BaGePdZn₂ [I4mm, no. 107] / ML-r2SCAN / absorption of a small sphere in water (700 to 1350 nm) 5.57 μm²/μm³